Machine-learning estimates, not calculations

bixbyite Y2O3, C_Y-Na_Y complex; surrogate HSE06; defect-pair binding energy for C_Y(+1) + Na_Y(0) → C_Y–Na_Y(+1) 1.57 eV
beta-Ga2O3 [C2/m], first-neighbour pair formed by substitutional Zr on the Ga site and substitutional Si on the O site; ML-predicted HSE06; binding energy associated with Si_O(+4) + Zr_Ga(+1) → Si_O–Zr_Ga(+5) -1.5 eV